Estimates, from a fitted model

# ML-estimated bandgap [eV]; ML-estimated thermal conductivity [W/m·K]; ML-estimated highest Raman-active frequency [cm-1]; ML-estimated volume per atom [Å³]
ZnLa2B10O19 (C2) 6.5, 4.1, 1513, 10.10
Ce2Nb2CuO9 2.5, 1.8, 812, 13.01
LiNa3(ZrO3)2 5.4, 2.5, 652, 12.08
Ba2BAlTe5 1.6, 0.75, 669, 33.7
Ti3H5NF7 2.5, 2.3, 1863, 10.14
Na5TcO6 2.2, 2.8, 687, 12.01
CoInS 0.48, 4.9, 351, 16.89
Y4Ti(STe)4 0.21, 0.9, 353, 26.5
Ba2CoAg2(TeO)2 1.3, 1.1, 386, 21.7
GeNaNdSe4 (Pbca, No. 61) 2.2, 0.9, 290, 27.0
Dy0.25Zr0.75Se3 1.0, 1.4, 283, 24.6
Sb0.97Nb0.03InTe2O8 3.8, 1.7, 833, 14.08
Rb3Al7O12 6.6, 3.3, 940, 13.97
NaNdSe1.5S0.5 2.9, 2.0, 221, 26.3
ZnH10C4S2 (C2/c, No. 15) 4.4, 2.1, 3066, 11.00
CsTeCl3 (Pm-3m, No. 221) 2.2, 0.49, 283, 34.0
Al(CuTe)3 1.3, 1.8, 302, 23.6
KCa4Fe3O9 (Ama2) 2.3, 4.1, 702, 13.25
ZnAg2GeTe4 0.80, 1.0, 224, 29.6
Ag2CdZn3Ga2Te8 1.4, 1.4, 206, 29.4
H4Pb3C4Cl4O4 4.1, 1.0, 2861, 15.65
Sm0.9Nd0.1I3O9 4.1, 1.1, 812, 15.57
F2Mg0.94Zn0.06 11.5, 13, 545, 10.80
CsH2I0.24Br2.76O9 (P1, No. 1) 4.6, 0.8, 1471, 15.71
Cu1.6Na0.4FeSnSe4 1.0, 1.6, 261, 23.8
Sr1.8Ca0.2CuO2I2 1.8, 1.7, 520, 22.9
OsCl0.4F1.6O 0.9, 4.2, 824, 14.12
Ga0.995Si0.005Te 1.7, 7.4, 307, 30.1
Bi(RhO2)3 1.1, 5.0, 669, 11.58
InCu0.68Ag0.3Se0.1Te1.9 0.9, 1.5, 190, 30.3
K0.4Rb3.6CdBr6 4.6, 0.50, 170, 36.4
Ag3NbS3.62Se0.38 2.3, 0.67, 427, 24.8